Neural-network predictions

trigonal Ba5P4O15 in P-3m1; ML-r2SCANh; total (electronic + ionic) dielectric constant: 11.8
triclinic PZT 75/25 in P1, carriers: holes; ML-HSE06 with spin-orbit coupling where it matters, averaged at 300 K; average effective mass of holes with the HSE06 hybrid functional: 0.80 m_e
Mg2Ge2AsP3 in C2, P vacancy; ML-HSE06 (remark: further charges may be stable); (0/-1) acceptor level above the valence band: 0.94 eV
R3m MoS2(0001) on P-3m1 BaMg2Bi2(0001); ML-r2SCAN+rVV10 (remark: this method failed a lab check); work of interfacial separation: 0.42 J/m²